Predictions of a model fitted to DFT for materials that may not exist.

ML-r²SCAN predicts that MnPtW [P3m1, no. 156] has an imaginary permittivity ε″ at 633 nm of 30.4.

ML-r²SCAN gives Ba5Au4In [P4/mmm] an imaginary permittivity ε″ at 633 nm of 7.6.